Surrogate-model predictions

| Formula | Functional | Remark | Result |
|---|---|---|---|
| Sr (111) coating on N-terminated tungsten carbide-structured TaN (0001) | estimated r2SCAN+rVV10 | this method has passed no lab check, and failed one on pairs that react | work of separation (WoS) 3.6 J/m2 |
| P63/m Nb3S4(10-10) on I4/mmm Y2BiO2(101) | estimated r2SCAN+rVV10 | - | work of interfacial separation 1.4 J/m2 |
| C49 ZrSi2 (001) covered by cubic Ba3SnO (110) | estimated r2SCAN+rVV10 | - | work of interfacial separation 1.2 J/m2 |
| Zr(0001) on LaOBr(001) (matlockite structure) | estimated r2SCAN+rVV10 | this method failed a lab check: a work of adhesion's change between two substrates | work of separation (WoS) 0.8 J/m2 |
| tetragonal TiAl (001) covered by tetragonal YB4 (100) | estimated r2SCAN+rVV10 | - | work of interfacial separation 3.2 J/m2 |
| P63/mmc Mg(0001) on R-3c GaF3(0001) | estimated r2SCAN+rVV10 | this method failed a lab check: work of separation | work of interfacial separation 2.1 J/m2 |
| scheelite-type ZrGeO4 (001) covered by tetragonal V5Si3 (110) | estimated r2SCAN+rVV10 | this method failed a lab check: work of separation | work of interfacial separation 2.3 J/m2 |
| Sr (111) coating on WO2 (111) | estimated r2SCAN+rVV10 | this method has passed no lab check, and failed one on pairs that react | work of separation (WoS) 1.8 J/m2 |